Calculated results with some random noise added

Task: estimate the approximate HSE06 result for a hafnium–oxygen defect pair (Hf_In–Oᵢ) in bixbyite In₂O₃.
Answer: pair binding energy for Hf_In⁺ + Oᵢ²⁻ ⇌ (Hf_In-Oᵢ)⁻ (positive = bound) 1.54 eV

Task: estimate the approximate HSE06 result for O on N's site next to interstitial H in h-BN in P63/mmc (remark: O_N–H_i(+2) is lower with its parts further apart).
Answer: pair binding energy for p-type limit, E_F = E_v (positive = bound) -3.12 eV

Task: estimate the approximate HSE06 result for a fluorine–sulfur defect pair (F_N–S_N) in alpha-GaN.
Answer: pair binding energy for F_N⁰ + S_N⁺ ⇌ (F_N-S_N)⁺ (positive = bound) 0.71 eV

Q: What does approximate HSE06 give for a magnesium–titanium defect pair (Mg_Zr–Ti_Zr) in monoclinic ZrO₂?
A: The pair binding energy for neutral defects (positive = bound) is 0.15 eV.

Task: estimate the approximate HSE06 result for a titanium–yttrium defect pair (Ti_Hf–Y_Hf) in monoclinic HfO₂.
Answer: pair binding energy for Ti_Hf²⁻ + Y_Hf⁻ ⇌ (Ti_Hf-Y_Hf)³⁻ (positive = bound) -0.79 eV

Task: estimate the approximate HSE06 result for a chlorine–titanium defect pair (Cl_O–Ti_Ga) in β-Ga₂O₃.
Answer: pair binding energy for neutral defects (positive = bound) -0.18 eV

Task: estimate the approximate HSE06 result for N on Si's site next to Se on Si's site in diamond cubic Si in Fd-3m.
Answer: pair binding energy for N_Si⁰ + Se_Si⁰ ⇌ (N_Si-Se_Si)⁰ (positive = bound) 2.21 eV